InAs1−xPx (x = 0.6875)/In0.5Al0.5As0.875Sb0.125 heterostructure, coherently strained to (110)-oriented InP
functional: ML-HSE06 + spin-orbit coupling
remark: this method failed a lab check
hole barrier from the first layer into the second: -0.17 eV

ZnxCd1−xTe (x = 0.3125)/Cd0.625Mg0.375Se0.0625Te0.9375 heterostructure, coherently strained to (001)-oriented CdTe
functional: ML-HSE06 + spin-orbit coupling
remark: this method failed a lab check
hole barrier from the first layer into the second: 0.30 eV

ZnxCd1−xSe (x = 0.5)/In0.5625Al0.375Ga0.0625As0.625P0.375 heterostructure, coherently strained to (001)-oriented InP0.9375Sb0.0625
functional: ML-HSE06 + spin-orbit coupling
remark: this method failed a lab check
hole barrier from the first layer into the second: -0.56 eV

In0.0625Al0.5625Ga0.375As/Al0.875Ga0.125As0.5625P0.4375 heterostructure, coherently strained to (110)-oriented AlAs
functional: ML-HSE06 + spin-orbit coupling
remark: this method failed a lab check
hole barrier from the first layer into the second: 0.35 eV

In0.75Al0.0625Ga0.1875P/AlxGa1−xAs (x = 0.125) heterostructure, coherently strained to (001)-oriented InP
functional: ML-HSE06 + spin-orbit coupling
remark: this method failed a lab check
hole barrier from the first layer into the second: -0.49 eV

Al0.5625Ga0.4375P0.6875Sb0.3125/Si1−xGex (x = 0.28125) heterostructure, coherently strained to (001)-oriented Si0.4375Ge0.5625
functional: ML-HSE06 + spin-orbit coupling
remark: this method failed a lab check
hole barrier from the first layer into the second: 0.05 eV

ZnxCd1−xSe (x = 0.4375)/AlSb heterostructure, coherently strained to (001)-oriented InP
functional: ML-HSE06 + spin-orbit coupling
remark: this method failed a lab check
hole barrier from the first layer into the second: -1.41 eV

CdxZn1−xO (x = 0.125)/CdxZn1−xO (x = 0.0625) heterostructure, coherently strained to (0001)-oriented AlN
functional: ML-HSE06 + spin-orbit coupling
remark: this method failed a lab check
hole barrier from the first layer into the second: 0.02 eV